Estimated by a model fitted to DFT

Within estimated r2SCAN+rVV10, RbHoS2(0001) [R-3m] on a KAuO2(011) [Pmmm] substrate is found to have a work of separation per unit area of 0.32 J/m^2. CaCd2As2(0001) [P-3m1] on a Si(110) [Fd-3m] substrate was studied in estimated r2SCAN+rVV10, where its work of separation per unit area equals 1.22 J/m^2. Fd-3m LaMg2(111) on P63mc AlN(0001)A was studied in estimated r2SCAN+rVV10 (remark: this method failed a lab check: work of separation), where its work of separation per unit area equals 3.63 J/m^2. Tl(0001)/Si-terminated W5Si3(110) was studied in estimated r2SCAN+rVV10 (remark: this method has passed no lab check, and failed one on pairs that react), where its interface separation energy equals 1.17 J/m^2. Within estimated r2SCAN+rVV10, YbIn(100) [Pm-3m] on a Ta3I7(001) [Cmce] substrate (remark: this method failed a lab check: work of separation) is found to have a work of separation per unit area of 0.9 J/m^2. Within estimated r2SCAN+rVV10, Pm-3m NbO(100) on P21/c Co2Al9(001) is found to have a work of separation per unit area of 3.66 J/m^2. Within estimated r2SCAN+rVV10, PtSi(101) [Pnma] on a Li(111) [Im-3m] substrate is found to have a work of separation per unit area of 2.65 J/m^2. I4/mcm Ir3Si(101) on Im-3m Ta(110) was studied in estimated r2SCAN+rVV10, where its work of separation per unit area equals 6.11 J/m^2.